Machine-learning estimates, not calculations

sinoite (Si2N2O), pair made of a Hf substitutional on Si and interstitial vanadium
functional: surrogate hybrid DFT (HSE06)
remark: shallow levels aren't counted
(2−/3−) level relative to the valence band maximum: 6.57 eV

rhombohedral LaAlO3 (space group R-3c), Br on O's site next to W on Al's site
functional: ML-estimated hybrid DFT (HSE06)
remark: shallow levels aren't counted
(2+/1+) level relative to the valence band maximum: 4.23 eV

zinc blende SiGe, Re–F complex (Re_Si–F_i), an ordered alloy
functional: ML-hybrid DFT (HSE06)
remark: shallow levels aren't counted
(1+/0) level relative to the valence band maximum: 0.34 eV

ZrSiO4 (space group I41/amd), Mo on Si's site next to Y on Si's site
functional: ML-hybrid DFT (HSE06)
remark: shallow levels aren't counted
acceptor ionization energy (0/1−): 4.12 eV

zinc blende InP (space group No. 216), Cl–Se complex (ClP–SeP)
functional: estimated hybrid DFT (HSE06)
remark: shallow levels aren't counted
(3+/1+) level relative to the valence band maximum: 0.8 eV

monoclinic HfO2, B–In complex (BHf–InHf)
functional: surrogate hybrid DFT (HSE06)
remark: shallow levels aren't counted
(0/2−) level relative to the valence band maximum: 1.38 eV

monoclinic ZrO2 (space group No. 14), Ga–Na complex (Ga_O–Na_i)
functional: ML-predicted hybrid DFT (HSE06)
remark: shallow levels aren't counted
(2+/1+) level relative to the valence band maximum: 2.74 eV

wurtzite GaN (space group P63mc), Li on Ga's site next to interstitial vanadium (V, which isn't a vacancy)
functional: ML-hybrid DFT (HSE06)
remark: shallow levels aren't counted
(1+/0) level relative to the valence band maximum: 2.4 eV

cubic ZnTe, Ca–vacancy complex (CaZn–VZn)
functional: ML-predicted hybrid DFT (HSE06)
remark: shallow levels aren't counted
acceptor ionization energy (0/1−): 0.4 eV

zinc blende BN, C–Cr complex (C_N–Cr_i)
functional: ML-predicted hybrid DFT (HSE06)
remark: shallow levels aren't counted
acceptor ionization energy (0/1−): 5.37 eV

InGaZnO4 (space group No. 10), Be–La complex (BeGa–LaGa), an ordered alloy
functional: ML-hybrid DFT (HSE06)
remark: shallow levels aren't counted
(2+/1+) level relative to the valence band maximum: 0.03 eV

alpha-Al2O3 (space group R-3c), Sn on Al's site next to interstitial Na
functional: ML-predicted hybrid DFT (HSE06)
remark: shallow levels aren't counted
(2+/0) level relative to the valence band maximum: 5.22 eV